Machine-learning estimates, not calculations

- TiAl (101) on a MoSi2 (110) (molybdenum disilicide type) substrate: ML-predicted r²SCAN+rVV10 (remark: this method has passed no lab check, and failed one on pairs that react) ideal work of separation (W_sep) 3.5 J m-2
- Pbcn MgNb2O6(100) on R-3m RbTmO2(0001): ML-predicted r²SCAN+rVV10 separation work 0.8 J m-2
- Co (111) [Fm-3m]/NaNO3 (0001) [R-3c] interface: ML-predicted r²SCAN+rVV10 (remark: this method failed a lab check: work of separation) separation work 1.5 J m-2
- P21/m Ta2Se3(10-1) on Fd-3m MgCu2(100): ML-predicted r²SCAN+rVV10 separation work 1.2 J m-2
- Hf (0001) [P6_3/mmc]/CaGa4O7 (100) [C2/c] interface: ML-predicted r²SCAN+rVV10 (remark: this method failed a lab check: work of separation) separation work 3.4 J m-2
- F-43m GaP(110) on P213 FeSi(110): ML-predicted r²SCAN+rVV10 separation work 2.1 J m-2
- K (110) on a TiSi2 (111) (C49 structure) substrate: ML-predicted r²SCAN+rVV10 (remark: this method has passed no lab check, and failed one on pairs that react) ideal work of separation (W_sep) 1 J m-2
- Pnnm PtO2(110) on F-43m YNiBi(100): ML-predicted r²SCAN+rVV10 separation work 3.5 J m-2